These calculated values have been blurred a little, so none is exact

According to approximate HSE06, a La_Hf substitution next to a Si_Hf substitution in ferroelectric orthorhombic HfO2 (remark: the host may rearrange around La_Hf–Si_Hf(+1); the host may rearrange around La_Hf–Si_Hf(+2)) has a (+2/+1) level measured from the valence band maximum of 0.28 eV.